Calculated results with some random noise added

1. monoclinic HfO2, S_O substitution next to W on the Hf site: approximate HSE06 (remark: S_O–W_Hf(+8) may not be converged; the host may rearrange around S_O–W_Hf(+8); S_O(+8) may not be converged; a level of S_O–W_Hf may be missing) binding energy (positive if they attract) (Fermi level at the host's own trapped hole's level) -2.8 eV